Surrogate-model predictions

crystal & space group & system & method & remark & result \\
\hline
HfSiO4 & I41/amd & La on Si's site next to interstitial Cl & ML-estimated HSE & shallow levels aren't counted & (3+/2+) level relative to the valence band maximum 0.17 eV \\
zinc blende ZnSe & - & interstitial Ti ($\mathrm{Ti_{i}}$) diffusion, net charge +4 & ML-estimated HSE & - & migration barrier 1.8 eV \\
hexagonal GaN & - & S incorporated on the N sublattice adjacent to a Cr interstitial & ML-estimated HSE & - & binding energy E$_b$ for ($\mathrm{S_{N}}$–$\mathrm{Cr_{i}}$)$^{••}$ formed from $\mathrm{S_{N}}^{•}$ + $\mathrm{Cr_{i}}^{•}$ (isolated defects minus complex) -0.64 eV \\
wurtzite AlN & - & Mn incorporated on the Al sublattice adjacent to a Li interstitial & ML-HSE & - & binding energy E$_b$ for ($\mathrm{Mn_{Al}}$–$\mathrm{Li_{i}}$)$^{••}$ formed from $\mathrm{Mn_{Al}}^{•}$ + $\mathrm{Li_{i}}^{•}$ (isolated defects minus complex) -0.36 eV \\